# Properties predicted by machine learning for possibly hypothetical materials

ML-r2SCAN with HSE06 band edges gives Co_i in Ag3SbF4 [Pmn21, #31] (optimal growth conditions for forming the defect) (remark: further charges may be stable) a formation energy ΔE_f with the Fermi level at the center of the bandgap of 2.03 eV.

ML-r2SCAN+rVV10 with HSE06 band edges predicts that As_Bi in Bi2S3 [Pnma, #62] (optimal growth conditions for forming the defect) (remark: further charges may be stable) has a formation energy ΔE_f with the Fermi level at the center of the bandgap of 0.24 eV.

ML-r2SCAN with HSE06 band edges gives Bi_i in BiAcF6 [P21, #4] (optimal growth conditions for forming the defect) (remark: further charges may be stable) a formation energy ΔE_f with the Fermi level at the center of the bandgap of 2.22 eV.

ML-r2SCAN with HSE06 band edges gives V_As in Ba2As2O5 [P21/c, #14] (optimal growth conditions for forming the defect) (remark: further charges may be stable) a formation energy ΔE_f with the Fermi level at the center of the bandgap of 2.15 eV.

ML-r2SCAN with HSE06 band edges predicts that H_i in Sn2Sr3O7 [I4/mmm, #139] (optimal growth conditions for forming the defect) (remark: further charges may be stable) has a formation energy ΔE_f with the Fermi level at the center of the bandgap of 0.18 eV.

ML-r2SCAN with HSE06 band edges predicts that V_Ir in IrInNa2S4 [P2/c, #13] (optimal growth conditions for forming the defect) (remark: further charges may be stable) has a formation energy ΔE_f with the Fermi level at the center of the bandgap of 1.39 eV.

an ML model of the study of a defect (r2SCAN+rVV10, against HSE06's band edges) gives Sn_Pb in PbVUNa2S5 [P2/m, #10] (remark: further charges may be stable) an energy of formation of the defect with the Fermi energy at the gap centre, in the growth limit that favours it of 0.19 eV.

ML-r2SCAN+rVV10 with HSE06 band edges gives Na on Mg's site in MgIr2S4 [Fd-3m] (in the growth that favours it most) (remark: further charges may be stable) a formation energy ΔE_f with the Fermi level at the center of the bandgap of 0.28 eV.

an ML model of the study of a defect (r2SCAN, against HSE06's band edges) gives Ac_Ta in TaCuTl2Te4 [C2/c, #15] (remark: further charges may be stable) an energy of formation of the defect with the Fermi energy at the gap centre, in the growth limit that favours it of 2.04 eV.

ML-r2SCAN+rVV10 with HSE06 band edges predicts that interstitial In in Rb2WS4 [Pnma] (in the growth that favours it most) (remark: further charges may be stable) has a formation energy ΔE_f with the Fermi level at the center of the bandgap of 1.84 eV.

an ML model of the study of a defect (r2SCAN, against HSE06's band edges) predicts that Cl_i in eulytine (Bi4Si3O12) (remark: further charges may be stable) has an energy of formation of the defect with the Fermi energy at the gap centre, in the growth limit that favours it of 1.45 eV.

ML-r2SCAN with HSE06 band edges gives F on O's site in NbSbO4 [Pna21] (in the growth that favours it most) (remark: further charges may be stable) a formation energy ΔE_f with the Fermi level at the center of the bandgap of -0.27 eV.

ML-r2SCAN with HSE06 band edges predicts that V_Bi in BiNa2SbSe4 [P2/m, #10] (optimal growth conditions for forming the defect) (remark: further charges may be stable) has a formation energy ΔE_f with the Fermi level at the center of the bandgap of 0.55 eV.

ML-r2SCAN with HSE06 band edges predicts that Ba_Ga in ordered Ga0.5Al0.5N [Pmc21, #26] (optimal growth conditions for forming the defect) (remark: further charges may be stable) has a formation energy ΔE_f with the Fermi level at the center of the bandgap of 5.68 eV.

ML-r2SCAN with HSE06 band edges predicts that H_i in Nb2Ba2O7 [Cmc21, #36] (optimal growth conditions for forming the defect) (remark: further charges may be stable) has a formation energy ΔE_f with the Fermi level at the center of the bandgap of -0.25 eV.

ML-r2SCAN with HSE06 band edges gives Sb_Sn in Sn2O5S [P-421c, #114] (optimal growth conditions for forming the defect) (remark: further charges may be stable) a formation energy ΔE_f with the Fermi level at the center of the bandgap of 0.85 eV.